# Neural-network predictions for materials that may not exist

La3Ni8Au in R3m by ML-r2SCAN meta-GGA -> reflectance (650 nm) 57.0 %